Surrogate-model predictions

AlN, Cr in interstitial configuration [+2], wurtzite; estimated r2SCAN; rate-limiting migration barrier: 2.36 eV
monoclinic HfO2, interstitial Fe and the Cr_i defect on neighbouring sites; ML-predicted HSE06; binding energy of the +3 complex: -0.08 eV
rhombohedral LaAlO3, diffusing Co interstitials, q = 0; ML-r2SCAN; diffusion barrier: 1.33 eV
bixbyite In2O3, Ca_In-O_i pair; estimated HSE06 (remark: shallow levels aren't counted); (+2/+1) level measured from the valence band maximum: 0.18 eV
monoclinic ZrO2, single Ta atom replacing Zr and Na at a site normally held by Zr side by side; surrogate HSE06 (remark: shallow levels aren't counted); CBM-referenced depth of ε(0/-2): 3.77 eV
4H-SiC, Cl replacing a C atom next to Cl replacing a C atom; surrogate HSE06; binding energy associated with Cl_C(+1) + Cl_C(+1) → Cl_C–Cl_C(+2): 0.76 eV
wurtzite GaN, Be on the Ga sublattice with W occupying one Ga site as its nearest neighbour; ML-estimated HSE06 (remark: shallow levels aren't counted); (+1/0) level measured from the valence band maximum: 2.36 eV
alpha-Al2O3, B_Al-N_O pair; estimated HSE06; defect-pair binding energy for B_Al(0) + N_O(0) → B_Al–N_O(0): 0.65 eV